ML estimates for materials that may not exist (not calculations)

Compound	Space group	Functional	Electron eff. mass (ab plane) [mₑ]
Al2NP	P-4m2, tetragonal	ML-r2SCAN meta-GGA	0.27